Surrogate-model predictions

- InSe(0001) (P6_3/mmc)/BaO2H2(001) interface: estimated r2SCAN+rVV10 work of separation (WoS) 0.3 J m⁻²
- Ti5Al2C3(0001)/ZrGeTe4(010) interface: estimated r2SCAN+rVV10 (remark: this method failed a lab check: work of separation) work of separation (WoS) 2.6 J m⁻²
- hexagonal CdS(10-10)/BiPO4(10-10) interface: estimated r2SCAN+rVV10 work of separation (WoS) 0.4 J m⁻²
- TiN(100)/ScB12(110) interface: estimated r2SCAN+rVV10 work of separation (WoS) 2.3 J m⁻²